Machine-learning estimates, not calculations

Calculations on Zn (0001)/TeO3 (01-12) with estimated r²SCAN+rVV10 (remark: this method failed a lab check: work of separation) yield a work of separation of 2.94 J/m².
With estimated r²SCAN+rVV10, we obtain for Nb4N5 (001)/AlF3 (01-12) (remark: this method failed a lab check: work of separation) a work of separation of 0.93 J/m².
With estimated r²SCAN+rVV10, we obtain for GdSb (100)/Zn (0001) a work of separation of 1.22 J/m².
With estimated r²SCAN+rVV10, we obtain for NiAl (110)/Si-terminated Mo5Si3 (110) (remark: this method has passed no lab check, and failed one on pairs that react) a work of separation of 2.85 J/m².
With estimated r²SCAN+rVV10, we obtain for VH2 (111)/Ba5Nb4O15 (0001) (remark: this method failed a lab check: work of separation) a work of separation of 0.47 J/m².
With estimated r²SCAN+rVV10, we obtain for Ba2TiO4 (001)/Sc2Si2O7 (010) a work of separation of 1.37 J/m².
With estimated r²SCAN+rVV10, we obtain for Cu3Au (100)/cubic La (111) a work of separation of 2.7 J/m².
Calculations on YH2 (111)/RbLaO2 (0001) with estimated r²SCAN+rVV10 (remark: this method failed a lab check: work of separation) yield a work of separation of 0.22 J/m².
Calculations on P42/ncm AuBr(001) on P63/mmc BN(0001) with estimated r²SCAN+rVV10 yield a work of separation of 0.24 J/m².
Calculations on I4/m Nb5Se4(100) on Pm-3m LaPb3(110) with estimated r²SCAN+rVV10 yield a work of separation of 0.9 J/m².
With estimated r²SCAN+rVV10, we obtain for W5Si3 (100)/Ni3Si (100) a work of separation of 4.24 J/m².
With estimated r²SCAN+rVV10, we obtain for rhombohedral MoS2 (0001)/InSe (0001) (P-6m2) a work of separation of 0.27 J/m².
Calculations on ZrS3 (001)/ferroelectric orthorhombic HfO2 (100) with estimated r²SCAN+rVV10 yield a work of separation of 0.34 J/m².
Calculations on Ir(111) on NaTaO3(010) (orthorhombic perovskite structure) with estimated r²SCAN+rVV10 (remark: this method failed a lab check: a work of adhesion's change between two substrates) yield a work of separation of 0.81 J/m².
Calculations on Fm-3m LaSb(100) on Fd-3m LaRu2(111) with estimated r²SCAN+rVV10 yield a work of separation of 1.49 J/m².
With estimated r²SCAN+rVV10, we obtain for Rh (111)/K2MgH4 (001) (remark: this method failed a lab check: work of separation) a work of separation of 1.19 J/m².